In TaCo3B2 [P6/mmm] the ML-estimated out-of-plane lattice constant is 1.88 Å at room temperature.
In H2FeF6 the ML-estimated volume per atom is 11.6 Å³ per atom at room temperature.
In Rb4CdF6 the ML-estimated formation enthalpy is -2.8 eV/atom at room temperature.
In Zr2N2O [Cmc21, orthorhombic] the ML-estimated Poisson's ratio is 0.31 at room temperature.